Surrogate-model predictions

| Compound | Space group | System | Functional | Remark | Result |
|---|---|---|---|---|---|
| cubic scandium(III) oxide | - | O-site F adjacent to a Cr interstitial | ML-predicted HSE | - | binding energy E<sub>b</sub> (positive means attraction) for (F<sub>O</sub>–Cr<sub>i</sub>)<sup>+2</sup> from F<sub>O</sub><sup>+1</sup> + Cr<sub>i</sub><sup>+1</sup> -0.22 eV |
| 4H-silicon carbide | - | C-site Ag adjacent to Si-site Ti | ML-estimated HSE | shallow levels aren't counted | transition level ε(−1/−2) measured down from the CBM 0.85 eV |
| CuAu-I ordered InGaAs<sub>2</sub> | P-4m2 | As-site Br adjacent to a C interstitial, atomically ordered alloy | ML-estimated HSE | shallow levels aren't counted | transition level ε(+2/+1) measured from the VBM 0.54 eV |
| wurtzite ZnO | P63mc | Ag on Zn's site next to interstitial Ni | surrogate HSE | shallow levels aren't counted | transition level ε(+1/0) measured from the VBM 1.41 eV |
| zircon-type hafnium orthosilicate | - | Hf-site In adjacent to a H interstitial | ML-predicted HSE | shallow levels aren't counted | transition level ε(0/−2) measured from the VBM 5.26 eV |
| germanium-I | - | S on a lattice site adjacent to an O interstitial | surrogate HSE | shallow levels aren't counted | transition level ε(+1/0) measured from the VBM 0.3 eV |
| diamond cubic Si | Fd-3m | interstitial Co next to interstitial Cu | estimated HSE | - | binding energy E<sub>b</sub> (positive means attraction) for (Co<sub>i</sub>–Cu<sub>i</sub>)<sup>+1</sup> from Co<sub>i</sub><sup>+1</sup> + Cu<sub>i</sub><sup>0</sup> 0.29 eV |
| zinc-blende aluminum arsenide | - | Al-site Lu adjacent to a vacancy on the As sublattice | estimated HSE | shallow levels aren't counted | transition level ε(−1/−2) measured from the VBM 2.06 eV |
| wurtzite beryllia | P6<sub>3</sub>mc | interstitial Sb diffusion, q = +3 | ML-HSE | - | migration barrier 2.7 eV |
| ordered ferroelectric HZO | Pc | interstitial Ta diffusion, q = +2 | ML-r²SCAN | - | migration barrier 2.27 eV |
| monoclinic gallia | - | Ga-site Fe adjacent to a Mn interstitial | ML-HSE | shallow levels aren't counted | transition level ε(0/−1) measured from the VBM 4.01 eV |
| hexagonal gallium(III) nitride | - | antisite N on the Ga sublattice adjacent to a N self-interstitial | estimated HSE | - | binding energy E<sub>b</sub> (positive means attraction) for neutral defects 3.38 eV |
| cubic boron arsenide | - | As-site O adjacent to As-site Si | surrogate HSE | - | binding energy E<sub>b</sub> (positive means attraction) for E<sub>F</sub> at midgap 0.39 eV |
| monoclinic ZrO2 | P21/c | Ca on Zr's site next to Re on Zr's site | estimated HSE | shallow levels aren't counted | transition level ε(−1/−2) measured down from the CBM 1.11 eV |
| fluorite cerium(IV) oxide | - | O-site As adjacent to Ce-site La | ML-HSE | - | binding energy E<sub>b</sub> (positive means attraction) for (As<sub>O</sub>–La<sub>Ce</sub>)<sup>+4</sup> from As<sub>O</sub><sup>+5</sup> + La<sub>Ce</sub><sup>-1</sup> 1.15 eV |
| zinc-blende SiGe | - | Si-site C adjacent to a Li interstitial, atomically ordered alloy | ML-estimated HSE | - | binding energy E<sub>b</sub> (positive means attraction) for E<sub>F</sub> at midgap -0.06 eV |